{"compound": "C₆Hf₃Mg₃Sc", "space_group": "P6̄2m", "method": "ML-r²SCAN", "imaginary part of the dielectric constant due to interband transitions at 5 eV": 7.6}